Estimates for ideal, clean interfaces

Fm-3m RbCl(100) on Fm-3m YN(100)
functional: estimated r2SCAN+rVV10
work of separation: 0.28 J/m2

ZrGe₂(010) on LaCd(100)
functional: estimated r2SCAN+rVV10
work of separation: 3.34 J/m2

PtCoO₂(0001) on SiO₂(101) (I4̄2d)
functional: estimated r2SCAN+rVV10
remark: this method failed a lab check: work of separation
work of separation: 2.8 J/m2

F-43m CdSe(100) on Pm-3m BaSnO3(100)
functional: estimated r2SCAN+rVV10
work of separation: 1.16 J/m2

Pca21 PtGeSe(010) on I4/mmm Ba3In2O6(001)
functional: estimated r2SCAN+rVV10
work of separation: 0.45 J/m2

Tc(101̄0) on CoGa(110)
functional: estimated r2SCAN+rVV10
work of separation: 3.98 J/m2

Ta₆S(001) on Ta₃N₅(001)
functional: estimated r2SCAN+rVV10
remark: this method failed a lab check: work of separation
work of separation: 4.32 J/m2

P4/mbm RbAlF4(001) on I-42m Zr3GeO8(001)
functional: estimated r2SCAN+rVV10
work of separation: 0.25 J/m2

I-42d CaGeN2(001) on I41/a CaWO4(001)
functional: estimated r2SCAN+rVV10
work of separation: 1.93 J/m2

LaRh₂(100) on BaTe(100)
functional: estimated r2SCAN+rVV10
remark: this method failed a lab check: work of separation
work of separation: 1.18 J/m2

HfSe₂(0001) on K₂HgO₂(001)
functional: estimated r2SCAN+rVV10
work of separation: 0.28 J/m2

Hf(0001)/V-ended SrVO₃(001) (cubic perovskite type)
functional: estimated r2SCAN+rVV10
remark: this method has passed no lab check, and failed one on pairs that react
work of separation: 3.56 J/m2

VRh₃(110) on Ta₂C(011̄1)
functional: estimated r2SCAN+rVV10
work of separation: 4.34 J/m2

Fm-3m Fe3Si(110) on Fm-3m Li2Te(111)
functional: estimated r2SCAN+rVV10
remark: this method failed a lab check: work of separation
work of separation: 0.8 J/m2

P63/mmc Ti2InN(0001) on P42/mnm TaO2(110)
functional: estimated r2SCAN+rVV10
work of separation: 3.47 J/m2

C2/m Ni3Sn4(001) on Fm-3m AcH2(110)
functional: estimated r2SCAN+rVV10
work of separation: 1.56 J/m2

RbO(001) on NaHoS₂(101̄4)
functional: estimated r2SCAN+rVV10
work of separation: 0.26 J/m2

P63/mmc Ru(10-11) on R-3 ScCl3(0001)
functional: estimated r2SCAN+rVV10
remark: this method failed a lab check: work of separation
work of separation: 0.4 J/m2

Pm-3m TlBr(110) on Pnma YScO3(100)
functional: estimated r2SCAN+rVV10
work of separation: 0.94 J/m2

I4/mcm V5Si3(110) on Pnnm RuSb2(101)
functional: estimated r2SCAN+rVV10
remark: this method failed a lab check: work of separation
work of separation: 3.33 J/m2

CsCl(100) on InGaAs₂(001) [zincblende (100)]
functional: estimated r2SCAN+rVV10
work of separation: 0.47 J/m2

Cu₂SnTe₃(121) on Mo₂N(001)
functional: estimated r2SCAN+rVV10
work of separation: 1.96 J/m2

Fe(110)/B-ended ScB₂(112̄1) (aluminium diboride type)
functional: estimated r2SCAN+rVV10
remark: this method has passed no lab check, and failed one on pairs that react
work of separation: 4.66 J/m2

cubic CdSe(110) on SrSiO₃(100)
functional: estimated r2SCAN+rVV10
work of separation: 0.67 J/m2

TaSe₃(001) on Cu₁₅Si₄(110)
functional: estimated r2SCAN+rVV10
work of separation: 1.42 J/m2

Ni(100) on YPt₂(111)
functional: estimated r2SCAN+rVV10
work of separation: 3.63 J/m2

C2/m Ni3Sn4(001) on Fm-3m NaBr(100)
functional: estimated r2SCAN+rVV10
remark: this method failed a lab check: work of separation
work of separation: 0.36 J/m2

CaCd₂P₂(0001) on PbS(111)
functional: estimated r2SCAN+rVV10
work of separation: 0.63 J/m2

TaRu(110) on Sc₂C(0001)
functional: estimated r2SCAN+rVV10
work of separation: 3.53 J/m2

Hf₃AlN(021) on SrO(100)
functional: estimated r2SCAN+rVV10
remark: this method failed a lab check: work of separation
work of separation: 1.15 J/m2

CoGa₃(001) on InGaSb₂(001) [zincblende (100)]
functional: estimated r2SCAN+rVV10
remark: this method failed a lab check: work of separation
work of separation: 1.76 J/m2

P6/mmm SrAg5(0001) on Fm-3m BaF2(111)
functional: estimated r2SCAN+rVV10
remark: this method failed a lab check: work of separation
work of separation: 0.56 J/m2